Output of a DFT surrogate for known or invented materials (not calculations):

GeTe (110) (Fm-3m) on AlF3 (10-11) (R-3c); ML-r²SCAN+rVV10; interfacial dipole: -1.76 eV
Pm-3m TmIn3(111) on R-3c Al2O3(01-12); ML-r²SCAN+rVV10; interfacial dipole: 0.65 eV
ZrRu (100) (Pm-3m) on Sr2NBr (0001) (R-3m); ML-r²SCAN+rVV10; interfacial dipole: 0.17 eV
Fm-3m KF(100) on P4mm BaTiO3(100); ML-r²SCAN+rVV10; interfacial dipole: -2.50 eV
F-43m TiCoSb(110) on P3121 AlPO4(0001); ML-r²SCAN+rVV10; interfacial dipole: -1.53 eV
NdAlO3 (11-20) (R-3c) on GaBO3 (10-14) (R-3c); ML-r²SCAN+rVV10; interfacial dipole: -0.84 eV
P-62m TaN(10-10) on I-42d CuInSe2(103); ML-r²SCAN+rVV10; interfacial dipole: -1.11 eV
MgWO4 (010) (P2/c) on Bi2Te2S (0001) (R-3m); ML-r²SCAN+rVV10; interfacial dipole: 0.14 eV
AgInSe2 (110) (I-42d) on Si2N2O (110) (Cmc2_1); ML-r²SCAN+rVV10; interfacial dipole: -0.39 eV
Cmc21 SrBi2Ta2O9(100) on Fddd Sc2Te3(001), fit 2; ML-r²SCAN+rVV10; interfacial dipole: 0.45 eV
HgF2 (110) (Fm-3m) on NiO (100) (Fm-3m); ML-r²SCAN+rVV10; interfacial dipole: 0.94 eV
P63/mmc Be(0001) on R-3m NaLuS2(10-14); ML-r²SCAN+rVV10; interfacial dipole: 1.62 eV
BiOF (001) (P4/nmm) on GaPO4 (10-12) (P3_121); ML-r²SCAN+rVV10; interfacial dipole: -2.11 eV
Au (111) (Fm-3m) on MoO3 (100) (Pnma); ML-r²SCAN+rVV10; interfacial dipole: -1.29 eV
Ba5Sb4 (100) (Cmce) on InAs (100) (F-43m); ML-r²SCAN+rVV10; interfacial dipole: -0.58 eV
ZrTe (11-20) (P-6m2) on Na2PtO2 (001) (Immm); ML-r²SCAN+rVV10; interfacial dipole: 2.16 eV
TiB2 (10-11) (P6/mmm) on InVO4 (011) (Cmcm); ML-r²SCAN+rVV10; interfacial dipole: -1.01 eV
SiO2 (100) (I-42d) on CuGaS2 (110) (I-42d); ML-r²SCAN+rVV10; interfacial dipole: 2.05 eV
Bi2O2S (011) (Pnnm) on CdSnP2 (110) (I-42d); ML-r²SCAN+rVV10; interfacial dipole: -1.22 eV
PtSe2 (0001) (P-3m1) on LaFeO3 (100) (Pnma); ML-r²SCAN+rVV10; interfacial dipole: 0.11 eV
WSe2 (0001) (P6_3/mmc) on SrZrO3 (001) (Pnma); ML-r²SCAN+rVV10; interfacial dipole: -0.05 eV
P212121 As2O5(100) on Pca21 CoAsS(100), fit 2; ML-r²SCAN+rVV10; interfacial dipole: 1.41 eV
P-4m2 AlInP2(100) [zincblende (110)] on Fm-3m SnF3(100); ML-r²SCAN+rVV10; interfacial dipole: -0.05 eV
BAs (111)B (F-43m) on KBr (110) (Fm-3m); ML-r²SCAN+rVV10; interfacial dipole: 1.31 eV